The following values are all machine-learning estimates of the named functional's results, rather than calculations or measurements. Some random noise has been added.

The surrogate DFT-HSE06 result for the neutral-state binding energy of the first-neighbour pair formed by an added Sc atom on top of the layer and O on the Mo sublattice in single-layer MoTe2 is 4.14 eV.
Result for interstitial W in the interfacial region of YPd3/Si(001) (remark: an idealized interface), surrogate DFT-r2SCAN level, best-site segregation energy (interface minus semiconductor interior): -3.10 eV.
The table lists the surrogate DFT-r2SCAN segregation energy (minimum dopant energy over interface sites minus its energy within the semiconductor) for one Zn atom in an interstitial position located at the Si(110)/Sc3In (relaxed from COD 2310365) boundary (remark: an idealized interface) as about -2.1 eV.
Next is the (Au_i–S_i) defect complex in cubic zinc monoselenide, where surrogate DFT-HSE06 puts the pairing energy for neutral pair from neutral constituents (> 0 is attractive) at 1.5 eV.
We consider a complex of O-site C and O-site Cl in anatase TiO2, for which the surrogate DFT-HSE06 pairing energy (neutral pair from neutral constituents, > 0 is attractive) is about 3.04 eV.
When Be on a host lattice site located at the Si(001)/amorphous Al0.6Nd0.4O1.5 boundary (remark: an idealized interface; a learned potential made the glass) is treated with surrogate DFT-r2SCAN, the segregation energy (minimum dopant energy over interface sites minus its energy within the semiconductor) is about -1.39 eV.
Question: For one S atom in an interstitial position at the junction of Pt5Ga3 (relaxed from COD 1523253) and Si(001) (remark: an idealized interface), what is the dopant segregation energy (best interface site relative to the semiconductor interior, negative if the interface is preferred) in surrogate DFT-r2SCAN? Answer: -2.0 eV.
In this work, the dopant segregation energy (best interface site relative to the semiconductor interior, negative if the interface is preferred) for substitutional Be on the Ge site at an interface site in the TiSi/Ge(110) stack (remark: an idealized interface) at the surrogate DFT-r2SCAN level is -0.5 eV.
For the binding energy Eb for neutral defects (isolated defects minus complex) for a F–Au defect pair (F_O–Au_Zr) in monoclinic zirconium oxide (P2_1/c), the surrogate DFT-HSE06 value is 4.04 eV.
The table lists the surrogate DFT-HSE06 pairing energy for neutral defects (positive if bound) for the iron-cadmium pair (Fe$_{i}$–Cd$_{Ge}$) in zinc blende Si$_{0.5}$Ge$_{0.5}$ (ordered alloy) as 1.6 eV.
Using surrogate DFT-HSE06, we find that the binding energy (energy released on pairing) for neutral defects for a pair made of the C self-interstitial and the vanadium interstitial in zinc blende carborundum is 1.80 eV.
The entry for a Cl–Cu defect pair (Cl(i)–Cu(i)) in anatase titanium dioxide records the surrogate DFT-HSE06 binding energy Eb (neutral defects, > 0 is attractive) as about 3.0 eV.
If you need the defect binding energy (pair and separate parts all uncharged, positive means bound) for a pair of adjacent defects in single-layer MoS2 comprising As substituting for Mo and La at a site normally held by Mo, surrogate DFT-HSE06 gives 1.5 eV.
Property: binding energy (positive if they attract) (between neutral defects); system: a vacancy of Cd next to S on Te's site in zinc-blende CdTe (F-43m); surrogate DFT-HSE06 value: -0.3 eV.
According to surrogate DFT-r2SCAN, the relaxed film-substrate work of separation for the NiAl(110)-on-K-terminated KMgF3(001) interface carrying 0.31 ML of S (remark: not checked against measurements) equals 0.5 J/m^2.
Going by surrogate DFT-HSE06, the binding energy of the complex for neutral pair from neutral constituents (isolated defects minus complex) for a pair made of an arsenic dopant on an aluminum site and the vanadium interstitial in rhombohedral perovskite LaAlO3 should be about 2.67 eV.
